Estimates for ideal, clean interfaces

film of hexagonal BN (0001) on BaAgP (112̄0) by surrogate r2SCAN+rVV10 -> W_sep 0.4 J m-2
film of RuAl (100) on Pt₂B (0001) by surrogate r2SCAN+rVV10 -> W_sep 4.1 J m-2